Estimated by a model fitted to DFT

At the estimated r2SCAN+rVV10 level, Cmmm Ta5B6(111) on Pnma PtGe(001) shows a work of separation W_sep of 2.96 J m-2.
According to estimated r2SCAN+rVV10, Cmcm NiB(110) on R-3m NaYS2(10-14) (remark: this method failed a lab check: work of separation) has a work of separation W_sep of 1.65 J m-2.
At the estimated r2SCAN+rVV10 level, the cubic TiW (111) [bcc (111)]/rhombohedral Ga2O3 (10-11) interface (remark: this method failed a lab check: work of separation) shows a work of separation W_sep of 4 J m-2.
At the estimated r2SCAN+rVV10 level, the cubic ScSb (100)/stannite Cu2CdGeTe4 (110) interface (remark: this method failed a lab check: work of separation) shows a work of separation W_sep of 0.66 J m-2.